monoclinic SrCa$_{2}$SnTe$_{4}$ (C2/m) was studied in ML-r²SCAN, where its static dielectric constant ε$_{0}$ equals 28.0.
Within ML-r²SCAN+rVV10, monoclinic C$_{11}$H$_{22}$N$_{2}$S$_{4}$ (P2$_{1}$) is found to have a ΔH$_{f}$ of -0.11 eV/atom.